Approximate values from a learned model for real and hypothetical materials:

Calculations on a vacant selenium site in YSbSe3 (Pnma) with ML-DD-RSH-CAM (remark: further charges may be stable) yield an acceptor ionization energy (0/−) of 1.3 eV. With ML-r2SCAN+rVV10, we obtain for the (0001) surface of SrLuAgPd5Au (P-3m1) a γ_surf of 1.3 J m⁻². With ML-DFT-r2SCAN, we obtain for TiHfO4 (I4_1md) a static dielectric constant of 126. With ML-DFT-r2SCAN, we obtain for Zr3In deposited on Al2O3, with 4.5 O/nm² at the interface (remark: a learned potential made the glass) a work per unit area to separate the interface without relaxation of 2.7 J m⁻². With ML-r2SCAN+U+rVV10, we obtain for Ba2Se2I7Cl7O2 (P1) a CBM effective mass of 1.7 m_e. With ML-DFT-r2SCAN, we obtain for K2MgF4 (I4/mmm) (remark: without LO-TO splitting) a highest Γ-point phonon frequency of 462 cm^-1. With ML-DFT-r2SCAN, we obtain for a dilute Co solute in Sn (I41/amd) a ΔH_sol (elemental solute reference) of 1.3 eV. With ML-r2SCAN+rVV10 with HSE06 band edges, we obtain for monoclinic Ni5Ge3(100) deposited on triclinic HfZrO4(101) [baddeleyite (-101)], lattice match 2 (remark: this method failed a lab check) a Schottky barrier to the conduction band of 1.9 eV.